Rough figures, taken from calculations and perturbed at random

rock-salt MgO, Ga on Mg's site next to Li on Mg's site; approximate HSE06; charge-conserving binding energy for Ga_Mg(-1) + Li_Mg(-1) → Ga_Mg–Li_Mg(-2): -0.88 eV
c-Si, one Bi atom in place of a host Si atom with a vacant Si site as its nearest neighbour; approximate HSE06 (remark: the host may rearrange around v_Si(-2)); binding energy associated with Bi_Si(+1) + v_Si(-2) → Bi_Si–v_Si(-1): 2.27 eV
monoclinic HfO2, Nb_Hf-H_i pair; approximate HSE06; transition level above valence band (+1/0): 4.04 eV
ZnO (space group P63mc), Be interstitial [+2], wurtzite; approximate r2SCAN; migration barrier (within the (0 0 1) plane): 0.64 eV
baddeleyite (ZrO2), Ta_Zr-V_O complex; approximate HSE06; binding energy (positive if they attract) (Ta_Zr(+1) + v_O(+2) → Ta_Zr–v_O(+3)): -0.15 eV
HfSiO4 (space group I41/amd), diffusing Mn interstitials, q = 0, zircon-type, unpaired electrons: 3; approximate r2SCAN; rate-limiting migration barrier (along [0 0 1]): 0.16 eV
4H-SiC (space group P63mc), Ge on Si's site next to vanadium (V, which isn't a vacancy) on Si's site; approximate HSE06 hybrid DFT; complex binding energy for (Ge_Si–vanadium_Si)[-] formed from Ge_Si[0] + vanadium_Si[-] (positive means attraction): -0.01 eV
corundum (Al2O3), one C atom in place of a host O atom as a nearest neighbour of one C atom in place of a host O atom; approximate HSE06 (remark: a level of C_O–C_O may be missing); Fermi-level-dependent binding energy at mid-gap: 3.16 eV
wurtzite GaN, substitutional P on the N site and Li at a site normally held by Ga side by side; approximate HSE06 (remark: Li_Ga–P_N can rearrange into a lower defect); binding energy (positive if they attract) (Li_Ga(-2) + P_N(0) → Li_Ga–P_N(-2)): 0.03 eV
2H-MoS2, extra, interstitial H atom beside Ti at a Mo site; approximate HSE06; association energy for Ti_Mo(-1) + H_i(+1) → Ti_Mo–H_i(0): 0.88 eV
zinc-blende GaAs, Si on As's site next to Zn on Ga's site; approximate HSE06; binding energy, neutral complex from neutral partners: -0.22 eV
β-Ga2O3, Ca_Ga-Sn_Ga complex; approximate HSE06; binding energy in the neutral charge state: 4.67 eV
wurtzite AlN, C_N substitution next to Zr substituting for Al; approximate HSE06; transition level above valence band (0/-1): 4.69 eV
hexagonal La2O3, N occupying one O site paired with the H interstitial at nearest-neighbour distance; approximate HSE06 (remark: N_O–H_i(+5) may not be converged; the host may rearrange around N_O–H_i(+2)); transition level for +5/+2 relative to the VBM: 1.91 eV
cubic diamond (C), N_C substitution paired with substitutional Sn on the C sublattice; approximate HSE06; fixed-charge binding energy for N_C(+1) + Sn_C(0) → N_C–Sn_C(+1): 1.49 eV
alpha-quartz SiO2, complex of C replacing an O atom and Sn on the Si site; approximate HSE06 (remark: C_O–Sn_Si(+3) may not be converged); binding energy (positive if they attract) (C_O(+2) + Sn_Si(0) + h⁺ → C_O–Sn_Si(+3)): 3 eV
In0.5Ga0.5As, with In and Ga in alternate (001) planes (the real alloy is mostly random), C_As-C_As complex; approximate HSE06; transition level below conduction band (+2/-2): 0.26 eV
β-Si3N4, Ge_Si-Si_N pair; approximate HSE06 (remark: Ge_Si–Si_N can rearrange into a lower defect); energy released by the reaction Ge_Si(0) + Si_N(+2) + h⁺ → Ge_Si–Si_N(+3): 3.14 eV
InGaZnO4 (space group P2/m), migration of interstitial K, ordered crystalline, charge +1; approximate r2SCAN (remark: r2SCAN's barrier changed by -0.36 eV from the smaller supercell to the larger, so it may not be converged in the cell's size; In r2SCAN a form with the displaced host atom further from the guest, or the host further rearranged, lies up to 0.2 eV below the lowest compact form); migration energy (along [0 1 0]): 1.05 eV